iridium (Fm3̄m, No. 225), dilute In dopant
functional: ML-DFT (r2SCAN)
ΔH_sol (elemental solute reference): 0.51 eV

(001) Sr₅LaN₄ surface (C2/m, No. 12)
functional: ML-DFT (r2SCAN)
specific surface energy: 0.41 J/m2

ZnBe2Se3 (R3m), (01-18) surface
functional: ML-r²SCAN+rVV10
VBM depth below vacuum: 6.05 eV

MgCd3Co2S6 (C2/c)
functional: ML-r²SCAN+rVV10
remark: without LO-TO splitting
highest optical phonon frequency at Γ: 339 cm-1

La₂CuTiO₆ (P2₁/c, No. 14), Mg-for-La substitution, growth conditions giving the lowest defect formation energy
functional: ML-r²SCAN with HSE06 band edges
remark: further charges may be stable
formation energy with the Fermi level at midgap: 1.46 eV

Ba₄Y₄Ti₆Te₁₂S₃ (I4/mmm, No. 139)
functional: ML-r²SCAN+rVV10
Drude plasma frequency: 1.54 eV

CaMgMnP2 (P3m1)
functional: ML-rev-vdW-DF2
estimated E_g: 0.79 eV

YBiO₃ (Imma, No. 74)
functional: ML-r²SCAN+U
effective mass (holes): 1.82 m_0

NiGeTaO₆ (P4₂nm, No. 102)
functional: ML-r²SCAN+U
remark: without LO-TO splitting
highest optical phonon frequency at Γ: 833 cm-1

CoIn₂Sb₃ (P4̄m2, No. 115), neutral vacant Sb site, Sb-rich growth conditions
functional: ML-DFT (r2SCAN)
formation enthalpy: 1.44 eV

InₓGa₁₋ₓP (x = 0.25)/GaAs, coherently strained to (001)-oriented AlAs₀.₈₁₂₅P₀.₁₈₇₅
functional: ML-HSE06 + spin-orbit coupling
remark: this method failed a lab check
electron barrier from In₀.₂₅Ga₀.₇₅P into GaAs: -0.24 eV

Mg₃WN₄ (Pmn2₁, No. 31), Mg_W + W_Mg antisite pair, charge: 0
functional: ML-DFT (r2SCAN)
site-exchange energy for two neighboring atoms: 5.02 eV